The ML-estimated photoelectric threshold of Co<sub>3</sub>Ga<sub>2</sub>Se<sub>2</sub> is on the order of 5.94 eV.